Rough figures, taken from calculations and perturbed at random.

The short answer is that the approximate r2SCAN meta-GGA transition level above valence band (+2/+1) for H_{i}–Mn_{Ga} in hexagonal GaN is 0.28 eV.
For reference, the approximate r2SCAN meta-GGA transition level above valence band (+2/+1) for N_{O}–Mo_{In} in c-In2O3 is about 1.7 eV.
At the approximate HSE06 hybrid DFT level, the transition level above valence band (+3/+1) for Nb on Sn's site next to a vacancy of O in rutile SnO2 (P42/mnm) is 2.09 eV.
Property: transition level above valence band (-1/-2); system: Ta_{Hf}–Al_{Hf} in HfZrO4 (Pc, ordered arrangement of the alloy atoms); approximate HSE06 hybrid DFT value: about 5.08 eV.
